{"formula": "interface of indium arsenide with In0.25Al0.625Ga0.125As (substrate: InP(001))", "xc": "ML-HSE06 with spin–orbit coupling", "remark": "this method failed a lab check", "valence band offset ΔE_v (positive if lower in In0.25Al0.625Ga0.125As) [eV]": 0.4}
{"formula": "interface of InP0.25As0.75 with Ga0.25In0.75P (substrate: InP(001))", "xc": "ML-HSE06 with spin–orbit coupling", "remark": "this method failed a lab check", "valence band offset ΔE_v (positive if lower in In0.75Ga0.25P) [eV]": 0.4}
{"formula": "interface of Hg0.375Cd0.125Mg0.5Te with gallium antimonide (substrate: InAs0.9375P0.0625(001))", "xc": "ML-HSE06 with spin–orbit coupling", "remark": "this method failed a lab check", "valence band offset ΔE_v (positive if lower in GaSb) [eV]": -0.7}
{"formula": "In0.5625Ga0.4375As/In0.6875Al0.3125As on InP(110)", "xc": "ML-HSE06 with spin–orbit coupling", "remark": "this method failed a lab check", "valence band offset ΔE_v (positive if lower in In0.6875Al0.3125As) [eV]": 0.1}
{"formula": "AlAs/In0.5Ga0.5As0.125P0.875 on InP(001)", "xc": "ML-HSE06 with spin–orbit coupling", "remark": "this method failed a lab check", "valence band offset ΔE_v (positive if lower in In0.5Ga0.5As0.125P0.875) [eV]": -0.2}
{"formula": "interface of Ga0.0625In0.9375As with Al0.75In0.25Sb (substrate: GaAs(001))", "xc": "ML-HSE06 with spin–orbit coupling", "remark": "this method failed a lab check", "valence band offset ΔE_v (positive if lower in In0.25Al0.75Sb) [eV]": -0.6}
{"formula": "InSb/Hg0.625Cd0.375S0.875Te0.125 on In0.25Al0.75Sb(001)", "xc": "ML-HSE06 with spin–orbit coupling", "remark": "this method failed a lab check", "valence band offset ΔE_v (positive if lower in Hg0.625Cd0.375S0.875Te0.125) [eV]": 1.0}
{"formula": "AlAs/InAs0.5P0.5 on InP(110)", "xc": "ML-HSE06 with spin–orbit coupling", "remark": "this method failed a lab check", "valence band offset ΔE_v (positive if lower in InAs0.5P0.5) [eV]": -0.3}
{"formula": "interface of Ga0.9375Al0.0625As with In0.1875Al0.8125As0.5625P0.4375 (substrate: GaAs(001))", "xc": "ML-HSE06 with spin–orbit coupling", "remark": "this method failed a lab check", "valence band offset ΔE_v (positive if lower in In0.1875Al0.8125As0.5625P0.4375) [eV]": 0.6}
{"formula": "interface of Ga0.5In0.5P with Ge0.9375Si0.0625 (substrate: GaAs(110))", "xc": "ML-HSE06 with spin–orbit coupling", "remark": "this method failed a lab check", "valence band offset ΔE_v (positive if lower in Si0.0625Ge0.9375) [eV]": -1.0}
{"formula": "interface of In0.5625Al0.0625Ga0.375As with Hg0.375Zn0.125Cd0.5S0.5Se0.5 (substrate: InP(001))", "xc": "ML-HSE06 with spin–orbit coupling", "remark": "this method failed a lab check", "valence band offset ΔE_v (positive if lower in Hg0.375Zn0.125Cd0.5S0.5Se0.5) [eV]": 0.7}
{"formula": "interface of indium arsenide with In0.1875Ga0.8125As0.4375Sb0.5625 (substrate: InAs(001))", "xc": "ML-HSE06 with spin–orbit coupling", "remark": "this method failed a lab check", "valence band offset ΔE_v (positive if lower in In0.1875Ga0.8125As0.4375Sb0.5625) [eV]": -0.4}
{"formula": "interface of InAs0.5P0.25Sb0.25 with Al0.75In0.25As (substrate: InAs(001))", "xc": "ML-HSE06 with spin–orbit coupling", "remark": "this method failed a lab check", "valence band offset ΔE_v (positive if lower in In0.25Al0.75As) [eV]": 0.3}
{"formula": "interface of aluminum arsenide with In0.25Al0.4375Ga0.3125As0.5P0.5 (substrate: GaAs(110))", "xc": "ML-HSE06 with spin–orbit coupling", "remark": "this method failed a lab check", "valence band offset ΔE_v (positive if lower in In0.25Al0.4375Ga0.3125As0.5P0.5) [eV]": -0.1}
{"formula": "interface of Al0.125In0.875As with AlSb0.8125As0.1875 (substrate: InP(001))", "xc": "ML-HSE06 with spin–orbit coupling", "remark": "this method failed a lab check", "valence band offset ΔE_v (positive if lower in AlAs0.1875Sb0.8125) [eV]": -0.3}
{"formula": "InAs0.9375P0.0625/GaAs0.125Sb0.875 on InAs(001)", "xc": "ML-HSE06 with spin–orbit coupling", "remark": "this method failed a lab check", "valence band offset ΔE_v (positive if lower in GaAs0.125Sb0.875) [eV]": -0.6}